Cu(111)/BaWO4(001) by ML-r2SCAN+rVV10 with HSE06 band edges → electron barrier 2.1 eV